Surrogate-model predictions

According to ML-r²SCAN+rVV10, BaAg₅ (112̄1) grown on Ba₄Sb₂O (001) (remark: this method failed a lab check: work of separation) has an interfacial work of separation of 0.9 J/m2.

According to ML-r²SCAN+rVV10, VNi₃ (112) grown on WS₂ (0001) (remark: this method failed a lab check: work of separation) has an interfacial work of separation of 1.1 J/m2.